About these data: all values are estimated by a machine-learned model of the named method and are neither calculated nor measured. Some random noise has been added.

With exchange and correlation described by estimated r2SCAN meta-GGA, the relaxed film-substrate work of separation for Cd(0001)/CaO(110) (rock salt type) with 8.0e14 carbon atoms per square centimetre between film and substrate (remark: not checked against measurements) is 0.03 J/m².
We consider the Ag(111)/TiN(110) (rock salt type) stack with 7.3e14 nitrogen atoms per square centimetre between the layers (remark: not checked against measurements), for which the estimated r2SCAN meta-GGA work of separation is 1.0 J/m².
For PdCoO2(01-12) (delafossite type) coated with Co(0001), with 5.8e14 atoms/cm² of fluorine at the boundary (remark: not checked against measurements), estimated r2SCAN meta-GGA gives the work of separation (relaxed, with the impurity staying on whichever surface gives the lower energy) as 1.1 J/m².
When Cr(110) deposited over 13.2 atoms/nm² of nitrogen on Si2N2O(110) (sinoite type) (remark: not checked against measurements) is treated with estimated r2SCAN meta-GGA, the impurity-modified work of separation is about 1.2 J/m².
Method: estimated r2SCAN meta-GGA; property: relaxed work of adhesion; structure: the Sb(0001)/Nb-terminated NbB2(0001) (aluminium diboride type) interface after the addition of 7.4 atoms/nm² of sulfur (remark: not checked against measurements); value: 0.20 J/m².
The estimated r2SCAN meta-GGA functional places the relaxed adhesion energy (work per area to split the interface, minimized over which surface keeps the impurity) for an overlayer of Ag(001) on Mo2N(001) (anti-anatase type) with 12.5 atoms of fluorine per square nanometre at the buried interface (remark: not checked against measurements) at 1.1 J/m².
